Surrogate-model predictions

Q: What does ML-predicted r2SCAN+rVV10 give for Ni3Si(111)/PrCd(111)?
A: The work of separation is 2.74 J m⁻².

Task: estimate the ML-predicted r2SCAN+rVV10 result for Sr2Nb5O9(001)/Ca4As2O(001) (remark: this method failed a lab check: work of separation).
Answer: work of separation 0.94 J m⁻²

Q: What does ML-predicted r2SCAN+rVV10 give for AlO2H(100)/SrAgP(10-10)?
A: The work of separation is 0.44 J m⁻².

Task: estimate the ML-predicted r2SCAN+rVV10 result for Ni3Sn4(001)/rhombohedral CuAlO2(01-12) (remark: this method failed a lab check: work of separation).
Answer: work of separation 0.9 J m⁻²

Q: What does ML-predicted r2SCAN+rVV10 give for I4/mmm TiH2(112) on P4/nmm Ta2Se(001)?
A: The work of separation is 1 J m⁻².

Task: estimate the ML-predicted r2SCAN+rVV10 result for CuSbS2(001)/OsP2(101).
Answer: work of separation 1.23 J m⁻²

Q: What does ML-predicted r2SCAN+rVV10 give for Y2C(0001)/Ni2Ge(001)?
A: The work of separation is 3.48 J m⁻².

Task: estimate the ML-predicted r2SCAN+rVV10 result for Pd2Ge(10-10)/Rb2O(111) (remark: this method failed a lab check: work of separation).
Answer: work of separation 0.67 J m⁻²

Task: estimate the ML-predicted r2SCAN+rVV10 result for Ti5Si4(001)/LaSn3(100).
Answer: work of separation 2.6 J m⁻²

Task: estimate the ML-predicted r2SCAN+rVV10 result for MgBr2(0001)/TlI(001).
Answer: work of separation 0.19 J m⁻²

Task: estimate the ML-predicted r2SCAN+rVV10 result for Hf3AlN(001)/GaSe(0001) [P63/mmc] (remark: this method failed a lab check: work of separation).
Answer: work of separation 1.16 J m⁻²

Q: What does ML-predicted r2SCAN+rVV10 give for In4Te3(010)/InAs(100)?
A: The work of separation is 0.44 J m⁻².

Task: estimate the ML-predicted r2SCAN+rVV10 result for Cu(100)/RbNdS2(10-11) (remark: this method failed a lab check: work of separation).
Answer: work of separation 0.71 J m⁻²

Q: What does ML-predicted r2SCAN+rVV10 give for NaTmS2(0001)/BaO(100)?
A: The work of separation is 0.66 J m⁻².

Q: What does ML-predicted r2SCAN+rVV10 give for SiSe2(110)/AgAuF4(100)?
A: The work of separation is 0.34 J m⁻².

Q: What does ML-predicted r2SCAN+rVV10 give for NbPd3(101)/Mg2Ge(111) (remark: this method failed a lab check: work of separation)?
A: The work of separation is 2.53 J m⁻².

Task: estimate the ML-predicted r2SCAN+rVV10 result for As(0001)/Zr2InN(0001).
Answer: work of separation 2.83 J m⁻²

Task: estimate the ML-predicted r2SCAN+rVV10 result for ScNi2(100)/ZnSiO3(110) (remark: this method failed a lab check: work of separation).
Answer: work of separation 2.48 J m⁻²

Q: What does ML-predicted r2SCAN+rVV10 give for InGaSb2(112) [zincblende (110)]/Ba2In2O5(100)?
A: The work of separation is 1.95 J m⁻².

Q: What does ML-predicted r2SCAN+rVV10 give for Ba3P4(010)/SrF2(110)?
A: The work of separation is 0.65 J m⁻².

Q: What does ML-predicted r2SCAN+rVV10 give for TiAlN2(001) [rock salt (100)]/SnO(001) (remark: this method failed a lab check: work of separation)?
A: The work of separation is 0.8 J m⁻².

Task: estimate the ML-predicted r2SCAN+rVV10 result for CdF2(110)/LiCoO2(10-14).
Answer: work of separation 1.38 J m⁻²

Task: estimate the ML-predicted r2SCAN+rVV10 result for WTe2(001)/CoPt(100).
Answer: work of separation 1.36 J m⁻²

Q: What does ML-predicted r2SCAN+rVV10 give for TiH2(101)/Ni2B(110)?
A: The work of separation is 3.23 J m⁻².